README: all listed values are machine-learned estimates of what the stated method would give and should not be cited as calculations or measurements. Some random noise has been added.

Checked the surrogate HSE06 hybrid DFT binding energy of the complex (neutral defects, energy cost of separating the pair) for Na in an interstitial position complexed with Sb incorporated on the O sublattice in beta-gallia and got 1.29 eV.
As for interstitial B next to interstitial Co in cubic Sc2O3 (Ia-3), the E_b for neutral pair from neutral constituents (energy cost of separating the pair) with surrogate HSE06 hybrid DFT comes out at about 1.8 eV.
Within surrogate HSE06 hybrid DFT, the pair binding energy for neutral pair from neutral constituents (energy released on pairing) for a Nb–vacancy defect pair (Nb_i–V_B) in hexagonal boron nitride comes to 9.0 eV.
Question: For interstitial B next to interstitial Ti in rhombohedral LaAlO3 (R-3c), what is the Eb (neutral pair from neutral constituents, positive = bound) in surrogate HSE06 hybrid DFT? Answer: about 1.7 eV.
For P on Y's site next to interstitial Cl in cubic Y2O3 (Ia-3), we find the surrogate HSE06 hybrid DFT binding energy (positive if they attract) (between neutral defects) to be 4.7 eV.
When a selenium–antimony defect pair (SeAs–SbIn) in CuAu-I ordered InGaAs$_{2}$ (P$\bar{4}$m2, tetragonal, long-range-ordered alloy) is treated with surrogate HSE06 hybrid DFT, the pairing energy for neutral defects (isolated defects minus complex) is 0.7 eV.
The table lists the surrogate HSE06 hybrid DFT binding energy Eb (neutral pair from neutral constituents, positive means attraction) for a nearest-neighbor Cr_i–Mg_Sn pair in α-SnO (P4/nmm) as -0.71 eV.
Going by surrogate HSE06 hybrid DFT, the binding energy for neutral pair from neutral constituents (> 0 is attractive) for Al on Ga's site next to interstitial Co in InGaZnO4 (P2/m, an ordered alloy) should be 0.6 eV.
The surrogate HSE06 hybrid DFT number for the binding energy (neutral pair relative to its separate neutral parts, positive if bound) of an extra chlorine atom on the monolayer and an added nitrogen atom on top of the layer on neighbouring sites in MoSe₂ monolayer is about 0.59 eV.
Based on surrogate HSE06 hybrid DFT, the neutral complex binding energy for a single lanthanum atom replacing Mo adjacent to niobium on the Mo sublattice in MoS₂ monolayer is estimated at 0.4 eV.
This section concerns a defect pair of boron-site platinum and boron-site zirconium in hexagonal BN, whose association energy (neutral pair from neutral constituents, > 0 is attractive) in surrogate HSE06 hybrid DFT is 0.9 eV.
